Surrogate-model predictions

monoclinic HfO2, Be on Hf's site next to Lu on Hf's site by ML-predicted HSE06 -> binding energy of the neutral pair 1.33 eV
monoclinic Ga2O3, O atom occupying a Ga site paired with a Ni atom at an interstitial site by ML-HSE06 (remark: shallow levels aren't counted) -> +2/+1 thermodynamic level (from VBM) 1.59 eV
B4 ZnO, Cl on O's site next to interstitial Co by estimated HSE06 -> binding energy for E_F pinned at the valence band's top -1.43 eV
Si3N4 (space group P63/m), interstitial Hf in the +1 charge state, β-phase by ML-predicted HSE06 -> diffusion barrier 1.04 eV
Ge-I, Te substituting for Ge with Zn at a site normally held by Ge as its nearest neighbour by estimated HSE06 -> equilibrium binding energy at the valence band's top 1.45 eV
diamond cubic Si (space group Fd-3m), nearest-neighbour configuration of one C atom in an interstitial position and an interstitial Ni atom by surrogate HSE06 -> binding energy (positive if they attract) (between neutral defects) 0.88 eV
wurtzite GaN (space group P63mc), nearest-neighbour configuration of substitutional Ta on the Ga site and substitutional Fe on the Ga site by ML-estimated HSE06 (remark: shallow levels aren't counted) -> thermodynamic +1/0 level above the valence band 2.74 eV
low quartz (SiO2), As on O's site next to Mg on Si's site by surrogate HSE06 (remark: shallow levels aren't counted) -> CBM-referenced depth of ε(0/-1) 3.71 eV